# Learned estimates of DFT results for possibly hypothetical materials

CaYCuMoSeS4 (P-1) / ML-r2SCAN+rVV10 / effective hole mass: 1.62 m0
Mg27Te16Se7S4 (R3m), (11-20) facet, from the bulk band edges / ML-r2SCAN+rVV10 / ionization energy: 5.75 eV
amorphous Pt85Ge15 oxide / ML-r2SCAN+rVV10 (remark: a learned potential made the glass) / Young's modulus E: 74 GPa
Sr3MoN4 (Pmn21), Sr and Mo on each other's sites, charge: 0 / ML-r²SCAN / E_f (close antisite pair): 4.91 eV
amorphous Ti60Si40 oxide / ML-r2SCAN with HSE06's shift (remark: a learned potential made the glass; this method failed a lab check) / estimated Tauc band gap: 4.37 eV
Pt4Mg7Ba3 (C2/m) / ML-r²SCAN / ωp: 3.11 eV
a-Al0.59Y0.41O1.5 / ML-r2SCAN+rVV10 (remark: a learned potential made the glass) / density: 4.07 g cm⁻³
Rh2Lu9Y3S10 (Pmmn) / ML-r²SCAN / intrinsic resistivity at 300 K: 67 μΩ·cm
MnBaO3 (P63/mmc), (10-14) facet / ML-r²SCAN / ionization energy: 5.07 eV
YGe–BAs(110) interface / ML-r²SCAN / interface energy per unit area: -0.14 J/m2
WRu6Al5 (Cmmm) / ML-r²SCAN / estimated VBM–CBM gap: 0.00 eV
a-Ga0.57P0.23Si0.2O1.83 / ML-r2SCAN+rVV10 (remark: a learned potential made the glass) / ΔE_form: -2.31 eV atom⁻¹
a-Zn0.56Al0.33Hf0.11O1.28 / ML-r²SCAN (remark: a learned potential made the glass) / low-frequency dielectric constant: 12.0
ZnSe(100) (F-43m)/Ca4Al6O13(100) (I-43m) / ML-r2SCAN+rVV10 (remark: this method failed a lab check) / work of separation (WoS): 0.99 J/m2
RbMnZnAs2 (Pnma) / ML-r²SCAN / formation energy per atom: -0.50 eV atom⁻¹
junction between Sr0.5Ca0.5Zr0.75Sn0.25O3 and Sr0.5Ba0.5HfO3, pseudomorphic on Ba0.5Ca0.5ZrO3(001) / an ML model of a dielectric-dependent hybrid with spin–orbit coupling (remark: this method failed a lab check) / ΔEc (Ba0.5Sr0.5HfO3 relative to Sr0.5Ca0.5Zr0.75Sn0.25O3): -0.12 eV